Machine-learning estimates (not simulated directly)

Within ML-r²SCAN, In4Sn2Pd9Pt9 (P4/mmm, #123) is found to have a plasma frequency of 3.37 eV.
β-Al1.5In0.25Ga0.25O3/β-Al1.25In0.5Ga0.25O3 on β-In0.25Ga1.75O3(−201) was studied in an ML model of a dielectric-dependent hybrid+SOC (remark: this method failed a lab check), where its electron barrier from the first layer into the second equals -0.28 eV.
the SrSn0.25Ti0.75O3–CaSnO3 heterointerface on La0.5Bi0.5ScO3(001) was studied in an ML model of a dielectric-dependent hybrid+SOC (remark: this method failed a lab check), where its hole barrier from the first layer into the second equals 0.81 eV.
K2Pt(OH)6 (P-3, #147) was studied in ML-r2SCAN+rVV10 (remark: without LO-TO splitting), where its highest zone-center phonon equals 3699 cm⁻¹.
Within ML-r²SCAN, Y2Si2As6Pd9Pt3 (Pmm2, #25) is found to have a plasma frequency of 3.10 eV.
Ti4SnC2Sb (P-6m2) was studied in ML-r²SCAN, where its shear modulus equals 81 GPa.
Within ML-r2SCAN with HSE06's shift, Te-Si glass (5 at.% Si, balance Te) (remark: a learned potential made the glass; this method failed a lab check) is found to have a predicted Tauc gap of 0.53 eV.
Mg2Si (110) covered by Ge2Sb2Te5 (0001) was studied in ML-r2SCAN+rVV10 with HSE06 band edges, where its valence offset (film less substrate) equals -0.04 eV.
ZrO2(CO2) (C2) was studied in ML-r2SCAN+rVV10, where its electron effective mass equals 2.01 electron masses.
Within ML-HSE06, Ba15Be8Si8N26 (C2/c, #15) is found to have an electronic permittivity of 4.84.
Within ML-RPBE, the (100) Ta3W2Ir surface (P4/mmm, #123) is found to have an adsorption energy of N by RPBE of -2.14 eV.
Mn2IBr3 (P-3m1, #164) was studied in ML-r2SCAN+U+rVV10, where its predicted band gap equals 3.14 eV.
bilayer CaBi2Te2S2 was studied in ML-r2SCAN+rVV10 (remark: this method failed a lab check), where its work of separation equals 0.281 J/m².
strontium dithionate (SrS2O6) (R3, #146) was studied in ML-r2SCAN+U+rVV10, where its predicted band gap equals 5.78 eV.
Ga3NiPt16 (Cmm2, #35) was studied in ML-r²SCAN, where its formation energy equals -0.27 eV per atom.
a-ZrO2 with a crystalline ReTaN2 metal gate was studied in ML-r²SCAN (remark: a learned potential made the glass), where its unrelaxed work of separation equals 1.84 J/m².